Surrogate-model predictions

the tantalum ditelluride (20-1) (C2/m)/lanthanum gallate (110) (Pnma) interface was studied in ML-predicted r²SCAN+rVV10 (remark: this method failed a lab check: work of separation), where its W_sep equals 0.3 J/m².
C2/m CuAl(001) on I4/mmm HfH2(112) was studied in ML-predicted r²SCAN+rVV10, where its W_sep equals 2.5 J/m².